compound & symmetry & theory & result \\
\hline
Cs$_3$Sc$_3$SnO$_8$ & #166 & ML-HSE06 & estimated band gap E$_g$ 4.20 eV \\
Y$_3$Mg$_2$Ag$_9$P$_6$Se$_2$S$_{24}$ & #15 & ML-r2SCAN & effective mass of a hole (m*$_h$) 3.3 m_0 \\